Surrogate-model predictions for materials that may not exist.

| compound | functional | remark | dielectric constant κ (static) |
|---|---|---|---|
| glassy (Al₂O₃)₀.₉₅(Nb₂O₅)₀.₀₅ | ML-r2SCAN | a learned potential made the glass | 9.2 |